compound & system & method & remark & result \\
\hline
fcc Ru & As in dilute solid solution & ML-r²SCAN & - & enthalpy of solution from the pure element 0.61 eV \\
PbSnO3–SrZrO3 heterointerface, coherently strained to (001)-oriented Ba0.5Pb0.5TiO3 & - & an ML model of a dielectric-dependent hybrid+SOC & this method failed a lab check & ΔEc (SrZrO3 relative to PbSnO3) 1.82 eV \\